Properties predicted by machine learning for possibly hypothetical materials.

ML-r²SCAN gives a dilute Ge impurity in Sn (tin) [#194] a heat of solution from its element of 0.45 eV.